ML-RPBE predicts that the (110) surface plane of HfCo2Sb2N (F-43m) has a DFT-RPBE adsorption energy E_ads of N of 0.0 eV.

ML-RPBE gives the (10-1) surface plane of LiRh6In5 (P2/m) a DFT-RPBE adsorption energy E_ads of H of -0.5 eV.

ML-r²SCAN predicts that the (131) surface plane of Ca2Cu9Au (Cmmm) has a r²SCAN adsorption energy of O of -1.0 eV.

ML-r²SCAN predicts that the (114) surface plane of MgCu4Au3 (I4/mmm) has a r²SCAN adsorption energy of H of -0.3 eV.

an ML model of the study of adsorption in HSE06 (starting from r2SCAN's structures) predicts that the (001) surface of Co15Au5N4 (P4/nmm) has a ΔE_O* (HSE06) of 2.3 eV.

ML-r²SCAN predicts that the (211) surface plane of Li5Ag2As (P4/mmm) has a r²SCAN adsorption energy of S of -2.3 eV.

ML-RPBE predicts that the (010) surface plane of MgGe2 (Cmcm) has a DFT-RPBE adsorption energy E_ads of Cl of -1.3 eV.

an ML model of the study of adsorption in HSE06+D4 (starting from r2SCAN's structures) gives the (110) surface plane of USe2O9 (P-1) a sulfur adsorption energy E_ads at the HSE06-D4 level of 1.4 eV.

an ML model of the study of adsorption in HSE06+D4 (starting from r2SCAN's structures) gives the (01-12) surface plane of Sc2S3 (R-3c) an adsorption energy E_ads of CH3 calculated using HSE06 with the D4 dispersion correction of 1.2 eV.

ML-RPBE gives the (100) surface of Ni2Au (P2/c) a DFT-RPBE adsorption energy E_ads of N of 1.4 eV.

ML-RPBE predicts that the (120) surface plane of Sr2Cu2ZrS5 (P4_2/m) has a ΔE_ads(CO) at the RPBE level of -0.6 eV.

an ML model of the study of adsorption in HSE06+D4 (starting from r2SCAN+rVV10's structures) gives the (110) surface of AcCu2Si2 (I4/mmm) an adsorption energy E_ads of CO calculated using HSE06 with the D4 dispersion correction of -1.1 eV.

ML-BEEF-vdW, on RPBE's structures predicts that the (101) surface of La2RhIn8 (P4/mmm) has an adsorption energy ΔE_ads of CO calculated with the BEEF-vdW functional of -1.3 eV.

an ML model of the study of adsorption in HSE06 (starting from r2SCAN+rVV10's structures) predicts that the (031) surface plane of YbPtWGa (Pnma) has a ΔE_H* (HSE06) of -0.9 eV.

ML-RPBE predicts that the (210) surface plane of MgPtBi (Pnma) has a DFT-RPBE adsorption energy E_ads of H of -0.1 eV.

ML-RPBE gives the (0001) surface of CrBa4S8 (P63/mmc) a DFT-RPBE adsorption energy E_ads of O of 1.0 eV.